ML estimates for possibly hypothetical materials (not calculations).

Al2O3 covered by RuW, with 7 O/nm² at the interface by ML-r2SCAN (remark: a learned potential made the glass; this method failed a lab check) -> effective work function 5.29 eV
ZrO2 covered by largely disordered Pb3Ru, with 7 O/nm² at the interface by ML-r2SCAN (remark: a learned potential made the glass; this method failed a lab check) -> effective work function 4.67 eV
AgAl on amorphous ZrO2 by ML-r2SCAN (remark: a learned potential made the glass; this method failed a lab check) -> effective work function 3.69 eV
ZrO2 covered by largely disordered NiPb by ML-r2SCAN (remark: a learned potential made the glass; this method failed a lab check) -> effective work function 4.12 eV
SiO2 covered by NiCr by ML-r2SCAN (remark: a learned potential made the glass; this method failed a lab check) -> effective work function 4.27 eV
TiV on amorphous Al2O3 by ML-r2SCAN (remark: a learned potential made the glass; this method failed a lab check) -> effective work function 3.71 eV
HfO2 covered by ZrMo by ML-r2SCAN (remark: a learned potential made the glass; this method failed a lab check) -> effective work function 3.55 eV
crystalline Re3Os on amorphous ZrO2 by ML-r2SCAN (remark: a learned potential made the glass; this method failed a lab check) -> effective work function 4.39 eV
SiO2 covered by Zr3Ir by ML-r2SCAN (remark: a learned potential made the glass; this method failed a lab check) -> effective work function 3.55 eV
HfO2 covered by crystalline HfN by ML-r2SCAN (remark: a learned potential made the glass; this method failed a lab check) -> effective work function 3.55 eV
Ti3Hf on amorphous SiO2 by ML-r2SCAN (remark: a learned potential made the glass; this method failed a lab check) -> effective work function 3.73 eV
ZrO2 covered by Tl3Nb, with 7 O/nm² at the interface by ML-r2SCAN (remark: a learned potential made the glass; this method failed a lab check) -> effective work function 4.67 eV
AgTc on amorphous HfO2 by ML-r2SCAN (remark: a learned potential made the glass; this method failed a lab check) -> effective work function 3.95 eV
SiO2 covered by BeNb by ML-r2SCAN (remark: a learned potential made the glass; this method failed a lab check) -> effective work function 3.94 eV
CuTa on amorphous Al2O3 with 4.5 O/nm² between them by ML-r2SCAN (remark: a learned potential made the glass; this method failed a lab check) -> effective work function 4.52 eV
Al2O3 covered by crystalline Hf3Ti by ML-r2SCAN (remark: a learned potential made the glass; this method failed a lab check) -> effective work function 3.59 eV
Ba3Rh on amorphous Al2O3 with 7 O/nm² between them by ML-r2SCAN (remark: a learned potential made the glass; this method failed a lab check) -> effective work function 3.27 eV
HfSiO4 covered by crystalline V3HfC4, with 7 O/nm² at the interface by ML-r2SCAN (remark: a learned potential made the glass; this method failed a lab check) -> effective work function 4.48 eV
Al2O3 covered by crystalline Ti3AlN4, with 7 O/nm² at the interface by ML-r2SCAN (remark: a learned potential made the glass; this method failed a lab check) -> effective work function 5.77 eV
SiO2 covered by HfW by ML-r2SCAN (remark: a learned potential made the glass; this method failed a lab check) -> effective work function 3.77 eV
HfSiO4 covered by largely disordered AlZn by ML-r2SCAN (remark: a learned potential made the glass; this method failed a lab check) -> effective work function 3.94 eV
ZrO2 covered by Au3Re by ML-r2SCAN (remark: a learned potential made the glass; this method failed a lab check) -> effective work function 4.62 eV
Al2O3 covered by largely disordered MgV by ML-r2SCAN (remark: a learned potential made the glass; this method failed a lab check) -> effective work function 3.32 eV
HfO2 covered by Be3Ni by ML-r2SCAN (remark: a learned potential made the glass; this method failed a lab check) -> effective work function 3.57 eV
HfO2 covered by crystalline OsNb, with 2 O/nm² at the interface by ML-r2SCAN (remark: a learned potential made the glass; this method failed a lab check) -> effective work function 4.29 eV
Al2O3 covered by Pt3Sc, with 2 O/nm² at the interface by ML-r2SCAN (remark: a learned potential made the glass; this method failed a lab check) -> effective work function 5.03 eV
HfO2 covered by crystalline MoTa, with 4.5 O/nm² at the interface by ML-r2SCAN (remark: a learned potential made the glass; this method failed a lab check) -> effective work function 4.07 eV
HfW on amorphous HfO2 by ML-r2SCAN (remark: a learned potential made the glass; this method failed a lab check) -> effective work function 3.55 eV
Lu on amorphous ZrO2 by ML-r2SCAN (remark: a learned potential made the glass; this method failed a lab check) -> effective work function 3.60 eV
Lu3Cd on amorphous Al2O3 by ML-r2SCAN (remark: a learned potential made the glass; this method failed a lab check) -> effective work function 3.42 eV
HfO2 covered by crystalline Mo3NbN4 by ML-r2SCAN (remark: a learned potential made the glass; this method failed a lab check) -> effective work function 3.87 eV
BeAl on amorphous Al2O3 by ML-r2SCAN (remark: a learned potential made the glass; this method failed a lab check) -> effective work function 3.63 eV